KCeBe3H10 (space group P-1) was studied in ML-DFT-HSE06, where its predicted band gap equals 3.51 eV.
C16H17ClN4OS (space group P-1) was studied in ML-DD-RSH-CAM with spin-orbit coupling, where its predicted band gap equals 5.23 eV.
Cu3HgSe4 (space group I-42m) was studied in ML-DFT-HSE06, where its predicted band gap equals 0.00 eV.
Within ML-DFT-HSE06, Ag2BaSiS4 (space group I-42m) is found to have a predicted band gap of 2.02 eV.